A fitted model's guesses for known or invented materials

formula & symmetry & theory & ε(0) \\
\hline
Na2GeUO6 & R3 & ML-r²SCAN & 13.0 \\
Nd$_{2}$O$_{2}$(CO$_{3}$) & Cmcm, orthorhombic & ML-r²SCAN & 12.7 \\
C$_{12}$H$_{19}$BO$_{4}$ & P-1, triclinic & ML-r²SCAN & 3.69 \\
BiIn$_{2}$S$_{4}$ & P4/nnc, tetragonal & ML-r2SCAN and r2SCAN+rVV10 & 15.3 \\
Hf$_{3}$GeO$_{8}$ & P-42m, tetragonal & ML-r²SCAN & 22.4 \\
BaLaAlHfO$_{6}$ & R3, rhombohedral & ML-r2SCAN+D4 & 29.3 \\
Y$_{4}$In$_{3}$Si$_{3}$Se$_{9}$S$_{6}$ & Cm, monoclinic & ML-r2SCAN and r2SCAN+rVV10 & 12.3 \\
Ba$_{4}$CuAg$_{2}$BAu$_{2}$O$_{10}$ & P1, triclinic & ML-r²SCAN & 12.3 \\
GaRhSb$_{2}$O$_{8}$ & Imm2, orthorhombic & ML-r2SCAN, with HSE06's ε∞ & 10.7 \\
Ra8Sr8S9O9 & P1 & ML-r²SCAN & 16.4 \\
Rb$_{2}$YPuS$_{4}$ & P2/m, monoclinic & ML-r2SCAN+rVV10 and PBEsol+U & 12.8 \\
Ho$_{2}$MgSiO$_{6}$ & Pmc2$_{1}$, orthorhombic & ML-HSE & 11.5 \\